The numbers that follow are not calculations or measurements: all are machine-learned estimates of what the specified method would give. Some random noise has been added.

The table lists the surrogate r2SCAN dopant segregation energy (positive if the dopant prefers the semiconductor interior to every interface site) for a single Zn interstitial at the interface of Si(001) with an overlayer of PtGe2 (remark: an idealized interface) as about -2.4 eV.
Going by surrogate r2SCAN, the segregation energy (dopant energy at the best interface site minus that inside the semiconductor) for Sn occupying one Ge site located at the Ge(110)/Sb boundary (remark: an idealized interface) should be about 0.0 eV.
At the surrogate r2SCAN level, the interface segregation energy (lowest-energy interface site minus semiconductor bulk site) for the Ag interstitial at the buried interface of ScGe-covered Ge(001) (remark: an idealized interface) is about -1.0 eV.
According to surrogate r2SCAN+rVV10, the relaxed separation energy per unit area for the Pt(111)/WO3(001) (monoclinic tungsten trioxide structure) interface with S at 12.0 atoms per nm² (remark: this method failed a lab check: a work of adhesion's change between two substrates) equals 0.5 J/m2.
System: one Cu atom in an interstitial position attached to a dopant-vacancy complex of composition CV in Si; functional: surrogate HSE06; interstitial trapping energy (energy before capture minus energy after, neutral charge states throughout): about 4.0 eV.
Within surrogate HSE06, the pair stabilization energy (energy saved by combining two neutral defects into a neutral complex) for the 1NN complex of a single B atom replacing W with Au occupying one W site in bulk 2H-WSe2 comes to 1.5 eV.
We report the surrogate HSE06 total complex binding energy (summed formation energies of the neutral constituents minus that of the neutral cluster) for a monovacancy with one Mg and three P substituted in its first shell in Si (Fd-3m) as about 7.5 eV.
As for Tl(0001) on lithium metasilicate-type Li2SiO3(100) with B at a coverage of 0.44 ML where the two meet (remark: this method failed a lab check: a work of adhesion's change between two substrates), the interfacial work of separation (both surfaces relaxed, impurity retained by the one that binds it more strongly) with surrogate r2SCAN+rVV10 comes out at 0.4 J/m2.
In this work, the pair stabilization energy (energy saved by combining two neutral defects into a neutral complex) for the first-neighbour pair formed by the F_i defect and one Sc atom in an interstitial position in Al2O3 (R-3c) at the surrogate HSE06 level is 6.67 eV.
For the total binding energy (fully separated minus clustered, neutral charge states throughout) for a monovacancy with one Zn and three As substituted in its first shell in Ge (Fd-3m), the surrogate HSE06 value is about 5.47 eV.
For a substitutional Sn atom in the interfacial region of amorphous La0.6Al0.4O1.5/Ge(001) (remark: an idealized interface; a learned potential made the glass), the best-site segregation energy at the surrogate r2SCAN level of theory is -0.3 eV.
Note on Tl(0001) deposited over Zr impurities at 4.1e14 cm⁻² on C40-type TaSi2(10-11) (remark: this method has passed no lab check, and failed one on pairs that react): relaxed work of separation (cost per unit area of detaching the film, with the impurity on the more favourable face) with surrogate r2SCAN+rVV10 is 1.3 J/m2.
Entry for SiGe with the Li-on-Si substitution sitting right next to the Sc interstitial: surrogate HSE06 binding energy (cost of moving the two defects far apart, all species neutral) = 2.8 eV.
Surrogate r2SCAN+rVV10 puts the work of separation (relaxed, with the impurity staying on whichever surface gives the lower energy) for Pd(001) in contact with rock salt-type NbN(001) across an interface containing an amount of H equivalent to 1/4 ML (remark: this method has passed no lab check, and failed one on pairs that react) at 2.78 J/m2.
